# Values estimated by a neural network for possibly hypothetical materials (not simulated directly)

At the ML-r2SCAN with HSE06 band edges level, a TaV$_2$ contact to AlGaAs$_2$ (110) (remark: this method failed a lab check) shows an E$_F$ − E$_v$ at the interface of 0.97 eV. At the ML-r2SCAN with HSE06 band edges level, a Ni$_3$Si contact to SiGe (001) (remark: this method failed a lab check) shows an E$_F$ − E$_v$ at the interface of 0.33 eV. At the ML-r2SCAN with HSE06 band edges level, a ScRh$_3$ contact to BP (001) (remark: this method failed a lab check) shows an E$_F$ − E$_v$ at the interface of 0.93 eV. At the ML-r2SCAN with HSE06 band edges level, YPd3 on AlGaN2(10-10) (remark: this method failed a lab check) shows an E$_F$ − E$_v$ at the interface of 2.18 eV. At the ML-r2SCAN with HSE06 band edges level, a NbCo$_2$Ga contact to c-BN (110) (remark: this method failed a lab check) shows an E$_F$ − E$_v$ at the interface of 2.94 eV. At the ML-r2SCAN with HSE06 band edges level, an YGe contact to CdTe (110) (remark: this method failed a lab check) shows an E$_F$ − E$_v$ at the interface of 1.28 eV. At the ML-r2SCAN with HSE06 band edges level, a Ti$_4$P$_3$ contact to Ga$_2$AsP (001) (remark: this method failed a lab check) shows an E$_F$ − E$_v$ at the interface of 0.79 eV. At the ML-r2SCAN with HSE06 band edges level, BaSi on InGaP2(001) (remark: this method failed a lab check) shows an E$_F$ − E$_v$ at the interface of 1.09 eV. At the ML-r2SCAN with HSE06 band edges level, a LaIr$_5$ contact to β-Ga$_2$O$_3$ (100) (remark: this method failed a lab check) shows an E$_F$ − E$_v$ at the interface of 3.90 eV. According to ML-r2SCAN with HSE06 band edges, a TiB contact to Ge (111) (remark: this method failed a lab check) has an E$_F$ − E$_v$ at the interface of 0.08 eV. At the ML-r2SCAN with HSE06 band edges level, ScGa2 on InAlP2(001) (remark: this method failed a lab check) shows an E$_F$ − E$_v$ at the interface of 1.40 eV. At the ML-r2SCAN with HSE06 band edges level, a MgAg contact to InGaP$_2$ (001) (remark: this method failed a lab check) shows an E$_F$ − E$_v$ at the interface of 0.99 eV. At the ML-r2SCAN with HSE06 band edges level, a ScNiGa$_2$ contact to AlGaSb$_2$ (110) (remark: this method failed a lab check) shows an E$_F$ − E$_v$ at the interface of 0.54 eV. According to ML-r2SCAN with HSE06 band edges, TaPd3 on AlAs(001) (remark: this method failed a lab check) has an E$_F$ − E$_v$ at the interface of 1.07 eV. At the ML-r2SCAN with HSE06 band edges level, a ZrB$_2$ contact to c-BN (110) (remark: this method failed a lab check) shows an E$_F$ − E$_v$ at the interface of 2.71 eV. At the ML-r2SCAN with HSE06 band edges level, a Ta$_2$Ni contact to InAlP$_2$ (001) (remark: this method failed a lab check) shows an E$_F$ − E$_v$ at the interface of 1.13 eV. At the ML-r2SCAN with HSE06 band edges level, a ZrPt$_3$ contact to GaN (000-1) (remark: this method failed a lab check) shows an E$_F$ − E$_v$ at the interface of 1.99 eV. At the ML-r2SCAN with HSE06 band edges level, an AuSb$_2$ contact to AlP (110) (remark: this method failed a lab check) shows an E$_F$ − E$_v$ at the interface of 1.37 eV. At the ML-r2SCAN with HSE06 band edges level, a HfSi contact to diamond (001) (remark: this method failed a lab check) shows an E$_F$ − E$_v$ at the interface of 1.31 eV. According to ML-r2SCAN with HSE06 band edges, a Ti$_2$N contact to GaN (0001) (remark: this method failed a lab check) has an E$_F$ − E$_v$ at the interface of 2.35 eV. According to ML-r2SCAN with HSE06 band edges, a Ca$_5$Si$_3$ contact to AlGaN$_2$ (000-1) (remark: this method failed a lab check) has an E$_F$ − E$_v$ at the interface of 1.88 eV. According to ML-r2SCAN with HSE06 band edges, Hf2Au on ZnO(10-10) (remark: this method failed a lab check) has an E$_F$ − E$_v$ at the interface of 2.82 eV. At the ML-r2SCAN with HSE06 band edges level, a Mo$_3$Ge contact to β-Ga$_2$O$_3$ (-201) (remark: this method failed a lab check) shows an E$_F$ − E$_v$ at the interface of 4.02 eV. According to ML-r2SCAN with HSE06 band edges, ScAs on α-Ga2O3(0001) (remark: this method failed a lab check) has an E$_F$ − E$_v$ at the interface of 4.31 eV.